Estimates for ideal, clean interfaces

| Compound | Functional | Remark | Interface separation energy [J m⁻²] |
|---|---|---|---|
| F-43m CdSe(110) on Pm-3m Mg3NF3(100) | surrogate r2SCAN+rVV10 | - | 0.47 |
| fcc Cu(100) on top of monoclinic TiS<sub>3</sub>(101) | surrogate r2SCAN+rVV10 | this method failed a lab check: work of separation | 1.75 |